Rough figures, taken from calculations and perturbed at random.

The short answer is that the approximate PBE0 trap level Et − Ev (+6/+5) for a nearest-neighbor H_i–N_O pair in monoclinic ZrO2 (remark: N_O–H_i(+6) may not be converged; N_O–H_i(+5) may not be converged) is about 1.07 eV.
According to approximate r2SCAN meta-GGA, the trap level Et − Ev (+2/+1) for the point defect Al_Y in cubic Y2O3 (Ia-3, #206) equals about 0.0 eV.
In approximate HSE06 hybrid DFT, the trap level Et − Ev (+1/0) associated with a nearest-neighbor Ge_Ga–Ca_Ga pair in β-Ga2O3 (C2/m, #12) is about 0.80 eV.
Within the approximate r2SCAN meta-GGA approximation, the trap level Et − Ev (+1/0) for a nearest-neighbor N_C–Mg_C pair in cubic C (Fd-3m, #227) takes the value 1.0 eV.
Modelling a nearest-neighbor H_i–Ag_Si pair in diamond cubic Si (Fd-3m, #227) with approximate HSE06 hybrid DFT, one finds that the trap level Et − Ev (+1/0) is 0.4 eV.
Approximate PBE0 predicts the trap level Et − Ev (-1/-2) for Zr on Y's site next to interstitial H in cubic Y2O3 (Ia-3) to be 6.15 eV.
This section concerns a nearest-neighbor In_Sn–In_Sn pair in alpha-SnO (P4/nmm, #129), whose trap level Et − Ev (-1/-2) in approximate r2SCAN meta-GGA is about 0.33 eV.
